Estimated by a model fitted to DFT

zinc-blende GaP, one In atom in place of a host Ga atom next to the Ga monovacancy by surrogate HSE06 (remark: shallow levels aren't counted) -> location of ε(-2/-3) above the valence band edge 1.17 eV